Formula  Space group  Method  Result
tin(100)/α-In2Se3 monolayer (tetrahedral indium down)  -  ML-r2SCAN+rVV10  unrelaxed W_sep 0.30 J m⁻²
trigonal La2Cl4GeBi  #164  ML-r²SCAN  compression modulus 15.6 GPa